Machine-learning estimates for possibly hypothetical materials:

With ML-HSE, we obtain for Mg2Ta2O7 (C2/m) an electronic permittivity of 3.21.
With ML-r²SCAN, we obtain for Cs3BAs2 (Immm) an electronic permittivity by r2SCAN of 4.40.
Calculations on Hf3ScCuGe4Se12 (P21) with ML-HSE yield an electronic permittivity of 9.3.
With ML-r²SCAN, we obtain for CrGa2La3O9 (I-4m2) an electronic permittivity by r2SCAN of 4.86.
Calculations on CdLa2Se4 (Fd-3m) with ML-r²SCAN yield an electronic permittivity by r2SCAN of 6.37.
Calculations on ReVZn2O8 (C2) with ML-r2SCANh yield an electronic permittivity of 3.30.
With ML-r2SCAN and r2SCAN+rVV10, we obtain for TlFrBr4 (P212121) an electronic permittivity of 3.53.
Calculations on LiMn2O4 (P213) with ML-HSE yield an electronic permittivity of 5.27.
With ML-r2SCANh, we obtain for C2PoO6 (Pbcn) an electronic permittivity of 3.72.
With ML-r²SCAN, we obtain for MoOsSe4 (Fmmm) an electronic permittivity by r2SCAN of 13.3.
With ML-HSE, we obtain for Sn2Ta3La4LiO18 (P-1) an electronic permittivity of 4.10.
With ML-r2SCAN+U+rVV10 and HSE06, we obtain for MnSeO4·5H2O (P-1) an electronic permittivity of 2.42.
With ML-r²SCAN, we obtain for Ca2GePbS7 (P21) an electronic permittivity by r2SCAN of 6.22.
Calculations on Hf4BiGd3O14 (R-3m) with ML-HSE06, on the structure from r2SCAN yield an electronic permittivity of 4.39.
With ML-r2SCAN and r2SCAN+rVV10, we obtain for Ba3SeS2 (Immm) an electronic permittivity of 4.54.
Calculations on Ra2SiO4 (P-3) with ML-r²SCAN yield an electronic permittivity by r2SCAN of 3.24.
Calculations on CdCaRb2F6 (P4/mbm) with ML-HSE yield an electronic permittivity of 2.12.
Calculations on GaCdRbF6 (Imma) with ML-HSE yield an electronic permittivity of 2.06.
With ML-HSE, we obtain for strontium cerate (SrCeO3) (Iba2) an electronic permittivity of 4.12.
Calculations on ReTi2O6 (P42/nmc) with ML-HSE yield an electronic permittivity of 7.08.
Calculations on MgSi6Hg2O15 (Cmme) with ML-r²SCAN yield an electronic permittivity by r2SCAN of 2.62.
Calculations on NbZnF6 (Pmn21) with ML-r²SCAN yield an electronic permittivity of 2.45.
Calculations on GaNaGeS4 (P21/c) with ML-r²SCAN yield an electronic permittivity by r2SCAN of 4.36.
Calculations on PuSrRbCl6 (P-31c) with ML-r2SCAN+U+rVV10 and HSE06 yield an electronic permittivity of 2.45.